Approximate values from a learned model for materials that may not exist (not first-principles results)

## CdIn₄As₄Se (space group R3m, no. 160)
ML-r2SCAN+rVV10 results
shear modulus: 25 GPa

## PdIn₆Sb₂ (space group P6₃mc, no. 186)
ML-r2SCAN+rVV10 results
energy of formation: -0.2 eV per atom

## NiPtO₂ (space group I4₁22, no. 98), O vacancy (Va_O) diffusion, ion charge: -2, path: the easiest
ML-r2SCAN+U on a learned potential's paths results
migration barrier: 2.0 eV

## BaSc₂O(BO₃)₂ (space group R32, no. 155)
ML-r²SCAN results
predicted band gap: 4.9 eV

## V12Cu2Si3RuO34 (space group P4mm), Cu and Ru on each other's sites, charge: 0
ML-r2SCAN+U results
energy to exchange two nearby atoms: 0.5 eV

## a-Si₀.₂₁As₀.₂₆S₀.₅₃
an ML model of a learned potential results
density: 2.3 g/cm³

## AgC₃O₂N₄H₃ (space group P1̄, no. 2), Cl_O
ML-HSE results
remark: further charges may be stable
transition level above valence band (+1/0): 1.1 eV

## a-Ge₀.₁₈Sb₀.₁₅Te₀.₃₄Se₀.₃₃
ML-r2SCAN+D3 results
remark: a learned potential made the glass
predicted gap without tail states: 1.2 eV